1. K6Y5Mg6As6Pd19 [I-4m2]: ML-r2SCAN meta-GGA plasma frequency 2.83 eV
2. interface of InP with AlAs0.3125Sb0.6875, strained to GaSb (001): ML-HSE06 with spin–orbit coupling (remark: this method failed a lab check) electron barrier from the first layer into the second 0.74 eV
3. AlCuO2 [P6_3/mmc], interstitial hydrogen atom: ML-HSE06 hybrid DFT (remark: further charges may be stable) transition level above valence band (0/-1) 2.38 eV
4. V2Sr2O7 [C2/m], silicon substitutional on vanadium: ML-r²SCAN with HSE06 band edges (remark: further charges may be stable) transition level above valence band (0/-1) 1.67 eV
5. Hg3VS2F6 [C2/m]: ML-r²SCAN+U and HSE06 electronic permittivity 3.77
6. melt-quenched amorphous Se-As-Sb (15 at.% As and 10 at.% Sb, balance Se): ML-r²SCAN+D3 (remark: a learned potential made the glass) estimated gap without tail states 1.36 eV
7. Ca3GeO [Cm]: ML-HSE06 hybrid DFT estimated band gap 0.89 eV
8. trigonal La2O3(0001)/cubic C(100): ML-r²SCAN+rVV10 with HSE06 band edges valence offset (film less substrate) -1.81 eV
9. melt-quenched amorphous Si-La-Sc-O (cation ratio Si:La:Sc = 86:7:7): an ML model of a learned potential density 2.53 g/cm³
10. SnTi3O8 [P2], interstitial hydrogen atom: an ML model of the study of a defect (r²SCAN, against HSE06's band edges) (remark: further charges may be stable) defect's formation energy in mid-gap, under the growth that favours it -0.56 eV
11. Mo2Se3O [P63/mmc], temperature: 300: ML-r²SCAN+rVV10 mean lattice thermal conductivity with one isotope of each element at 300 K by the Boltzmann equation in r2SCAN 37 W/(m K)
12. CoCs2Se2 [Ibam]: ML-HSE06 hybrid DFT electronic permittivity 4.11
13. Sn12Ni4Y [Cmm2]: ML-r2SCAN meta-GGA estimated band gap 0.00 eV
14. CaFe4Si2NiAgB3 [P4/nmm]: ML-r2SCAN meta-GGA formation energy -0.28 eV per atom
15. amorphous Hf40Zr32Ba28 oxide: ML-r²SCAN+rVV10 (remark: a learned potential made the glass) formation energy -3.61 eV/atom
16. Al2Zn3Ti [P-3m1]: ML-r2SCAN meta-GGA bulk modulus 107 GPa
17. melt-quenched amorphous ITZO (In:Sn:Zn = 54:26:20): ML-r2SCAN meta-GGA (remark: a learned potential made the glass) static dielectric constant 15.6
18. melt-quenched amorphous yttrium aluminum phosphorus oxide (Y0.47Al0.27P0.26O1.76): ML-r²SCAN+rVV10 (remark: a learned potential made the glass) formation energy -3.38 eV/atom
19. interface of β-Al0.75In0.5Ga0.75O3 with β-Ga2O3, strained to β-Al0.25Ga1.75O3 (−201): an ML model of a dielectric-dependent hybrid with spin–orbit coupling (remark: this method failed a lab check) electron barrier from the first layer into the second -0.16 eV
20. crystalline Pt3Al electrode on SiO2: ML-r2SCAN meta-GGA (remark: a learned potential made the glass) unrelaxed work of separation 0.65 J/m²
21. In0.1875Al0.5625Ga0.25Sb/In0.1875Ga0.8125Sb on GaSb(001): ML-HSE06 with spin–orbit coupling (remark: this method failed a lab check) electron barrier from the first layer into the second -0.53 eV
22. melt-quenched amorphous Se-Sb-Ta (40 at.% Sb and 13 at.% Ta, balance Se): ML-r2SCAN meta-GGA (remark: a learned potential made the glass) static dielectric constant 27.2
23. InSiAs [Imm2]: ML-r²SCAN+rVV10 mean lattice thermal conductivity with one isotope of each element at 300 K by the Boltzmann equation in r2SCAN 20.6 W/(m K)
24. GaB12C2 (001) [Imma]: ML-r2SCAN meta-GGA ionization potential 4.77 eV
25. Hf(0001) coating on Mo-terminated Mo3Si(001): ML-r²SCAN+rVV10 (remark: this method failed a lab check) work of separation 4.29 J/m²
26. V2Hf5C3 (01-12) [R-3m]: ML-r2SCAN meta-GGA work function 3.65 eV
27. TiN(001) coating on Hf-terminated SrHfO3(101): ML-r²SCAN+rVV10 (remark: this method failed a lab check) work of separation 2.29 J/m²
28. Al(100) contact to MoSSe monolayer (S side down): ML-r²SCAN+rVV10 unrelaxed work of separation 0.49 J/m²
29. CdSe(10-10)/YNi interface: ML-r²SCAN with HSE06 band edges (remark: this method failed a lab check) electron barrier -0.36 eV
30. α-Ga2O3(0001)/Ta2Co interface: ML-r2SCAN meta-GGA interface energy -1.70 J/m²
31. WTaGe [Ima2]: ML-r2SCAN meta-GGA estimated band gap 0.00 eV
32. IrCl4F6 [P2_1/c]: ML-HSE06 hybrid DFT estimated band gap 0.75 eV